Q: What does ML-DFT (r2SCAN) give for orthorhombic SrPtAs$_2$ (space group Fmm2)?
A: The lowest plasma frequency is 1.40 eV.